Surrogate-model predictions

Compound	Symmetry	Case	Method	Remark	E<sub>c</sub> − ε(2+/1+) [eV]
zinc-blende ZnSe	F-43m	B on Zn's site next to Se on Zn's site	ML-hybrid DFT (HSE06)	shallow levels aren't counted	2.25